Within ML-r2SCAN with HSE06 band edges, arsenic substituting for silicon (AsSi) in orthorhombic Cu2SiS3 [Cmc21, #36] (remark: further charges may be stable) is found to have a transition level below conduction band (0/-1) of 1.4 eV. Within ML-r2SCAN with HSE06 band edges, vanadium substituting for lanthanum in tetragonal La4Ge2O7Se3 [I41/amd, #141] (in the growth regime where the defect forms most readily) (remark: further charges may be stable) is found to have a formation energy with Fermi level at valence band top (charge +2) of 1.6 eV. monoclinic Ga2LaSi9N15 [P2, #3] (absolute temperature 300 K) was studied in ML-r2SCAN, where its isochoric heat capacity equals 2.1 MJ/(m³ K). Within ML-r2SCAN, GaHfRuIr [F-43m] is found to have a mean sound speed of 3.1 km/s. tetragonal Fe3V2Ge [I41/amd, #141] was studied in ML-r2SCAN, where its highest plasma frequency equals 3.3 eV. Within ML-r2SCAN with HSE06 band edges, Fe on Nb's site in Sr5Nb4O15 [P-3m1] (in the growth that favours it most) (remark: further charges may be stable) is found to have a formation energy with Fermi level at valence band top (charge -1) of 2.8 eV. Within ML-r2SCAN, tetragonal Pd2TiMg [P4/mmm, #123] is found to have a formation energy with spin-orbit coupling of -0.6 eV/atom. hexagonal Ag2In6MnLa [P-6m2, #187] was studied in ML-r2SCAN, where its plasmonic quality −ε1/ε2 at 633 nm equals 0.4.